Output of a DFT surrogate for known or invented materials (not first-principles results):

When RaSb2O6 in P-31m, no. 162 is calculated with ML-r2SCAN, the static dielectric constant is 9.3.
We ran ML-PBEsol+U on CrCO3 in R-3c, no. 167 and found that its static dielectric constant is 8.3.
We ran ML-r²SCAN+rVV10 and PBEsol+U on Cd2MnSiSe4 in I-42m, no. 121 and found that its static dielectric constant is 10.3.
When Y3SbO7 in C2221, no. 20 is calculated with ML-r2SCAN, the static dielectric constant is 18.3.
We ran ML-r2SCAN on Ta2Sb7As7Se26 in R3m and found that its static dielectric constant is 71.
When ZnGa2O4 in P21/m is calculated with ML-r²SCAN+rVV10, the static dielectric constant is 13.0.
We ran ML-r2SCAN on In3AlP4 in I-42m and found that its static dielectric constant is 11.7.
When La2GeFeO6 in P21/c, no. 14 is calculated with ML-r²SCAN+U, with HSE06's ε∞, the static dielectric constant is 22.6.